| formula | method | remark | Young's modulus [GPa] |
|---|---|---|---|
| amorphous As13Te54Se33 | ML-r2SCAN+rVV10 | a learned potential made the glass | 17.3 |
| a-Sb–Se (70 at.% Sb and 30 at.% Se) | ML-r2SCAN+rVV10 | a learned potential made the glass | 26.5 |
| amorphous Al58B42 oxynitride with 36% N | ML-r2SCAN+rVV10 | a learned potential made the glass | 144 |
| a-Ta–S (10 at.% Ta and 90 at.% S) | ML-r2SCAN+rVV10 | a learned potential made the glass | 13.2 |
| a-Sn₀.₄₅W₀.₃Ge₀.₂₅O₂.₃ | ML-r2SCAN+rVV10 | a learned potential made the glass | 68 |
| a-Al₀.₃₃Nb₀.₃₂Hf₀.₂₇Si₀.₀₈O₁.₉₉₅ | ML-r2SCAN+rVV10 | a learned potential made the glass | 111 |
| amorphous Al68W19Ge13 oxide | ML-r2SCAN+rVV10 | a learned potential made the glass | 102 |
| amorphous Ga52Sn35In13 oxide | ML-r2SCAN+rVV10 | a learned potential made the glass | 125 |
| a-B₀.₇Zn₀.₃O₁.₃₅ | ML-r2SCAN+rVV10 | a learned potential made the glass | 56 |
| Ni₀.₆₈Y₀.₃₂ metallic glass | ML-DFT (r2SCAN) | a learned potential made the glass; the modulus is about 15% above a fully relaxed glass's | 74 |
| a-Al₀.₆₆Hf₀.₁₉Ti₀.₁₅O₁.₆₇ | ML-r2SCAN+rVV10 | a learned potential made the glass | 154 |
| amorphous Sb44In13Te43 | ML-r2SCAN+rVV10 | a learned potential made the glass | 25.9 |
| a-Ge₀.₃₇Si₀.₁₈As₀.₁₈Se₀.₂₇ | ML-r2SCAN+rVV10 | a learned potential made the glass | 46.4 |
| Co₀.₆₇Hf₀.₁₉Fe₀.₁₄ metallic glass | ML-DFT (r2SCAN) | a learned potential made the glass; the modulus is about 15% above a fully relaxed glass's | 146 |
| a-Sn₀.₁₆Ge₀.₂₈Se₀.₅₆ | ML-r2SCAN+rVV10 | a learned potential made the glass | 24.1 |
| a-Bi₀.₆₂Te₀.₃₈O₁.₆₉ | ML-r2SCAN+rVV10 | a learned potential made the glass | 41.3 |
| amorphous As17Te12Se71 | ML-r2SCAN+rVV10 | a learned potential made the glass | 14.0 |
| a-Ta₀.₈₆Zn₀.₀₉Al₀.₀₅O₂.₃₁₅ | ML-r2SCAN+rVV10 | a learned potential made the glass | 93 |
| a-TaLiOxNy (Ta:Li = 94:6, O:N = 57:43) | ML-r2SCAN+rVV10 | a learned potential made the glass | 134 |
| a-Ge₀.₁₇As₀.₁₆Se₀.₆₇ | ML-r2SCAN+rVV10 | a learned potential made the glass | 13.8 |
| a-B₀.₆₅Mg₀.₃₁Y₀.₀₄O₁.₃₄₅ | ML-r2SCAN+rVV10 | a learned potential made the glass | 71 |
| amorphous Te39Zn32Ti29 oxide | ML-r2SCAN+rVV10 | a learned potential made the glass | 67 |
| a-Nb₀.₆₈Ti₀.₁₄W₀.₁₃Si₀.₀₅O₂.₄₇ | ML-r2SCAN+rVV10 | a learned potential made the glass | 60 |
| amorphous Pt61Bi39 oxide | ML-r2SCAN+rVV10 | a learned potential made the glass | 59 |
| a-Si₀.₀₈As₀.₀₃Se₀.₈₉ | ML-r2SCAN+rVV10 | a learned potential made the glass | 11.6 |
| amorphous Ge49Sn35Zn16 oxide | ML-r2SCAN+rVV10 | a learned potential made the glass | 87 |
| a-Ge₀.₄₈Te₀.₄S₀.₁₂ | ML-r2SCAN+rVV10 | a learned potential made the glass | 29.5 |
| amorphous B67Si16N17 at 2.150 g/cm³ | ML-r2SCAN+rVV10 | a learned potential made the glass | 188 |
| W₀.₈₁Mo₀.₁₆La₀.₀₃ metallic glass | ML-DFT (r2SCAN) | a learned potential made the glass; the modulus is about 15% above a fully relaxed glass's | 197 |
| Co₀.₆₆Sc₀.₁₃Ga₀.₁₁Al₀.₁ metallic glass | ML-DFT (r2SCAN) | a learned potential made the glass; the modulus is about 15% above a fully relaxed glass's | 123 |
| amorphous Zr61Y33P6 | ML-DFT (r2SCAN) | a learned potential made the glass; the modulus is about 15% above a fully relaxed glass's | 58 |
| Co₀.₇Ni₀.₀₄B₀.₂₆ metallic glass | ML-DFT (r2SCAN) | a learned potential made the glass; the modulus is about 15% above a fully relaxed glass's | 190 |